Estimates, from a fitted model

# ML-estimated enthalpy of formation [eV/atom]; ML-estimated θ_D [K]; ML-estimated thermal conductivity κ [W/(cm K)]
ScAgTe2: -0.92, 184, 0.0100
Rb2Ge8O17: -2.01, 429, 0.0329
LiCo: 0.05, 352, 0.444
CaY3H9SeO13: -2.10, 450, 0.0168
K3WN3: -0.54, 252, 0.0225
IrSe: -0.17, 232, 0.191
Bi2NBr3: -0.48, 133, 0.0059
Ag3Al6BiS12: -0.98, 259, 0.0098
SeI: 0.02, 116, 0.0096
In2C3 [Pnnm]: 0.45, 342, 0.187
Si4P3: -0.20, 501, 0.129
MgSb: -0.37, 248, 0.0290
CaZnP5: -0.53, 389, 0.0279
Co2TiIn [Fm-3m]: -0.35, 392, 0.274
Ca2In4Bi2S11: -0.94, 245, 0.0083
CeMg2 [P63/mmc]: -0.12, 245, 0.111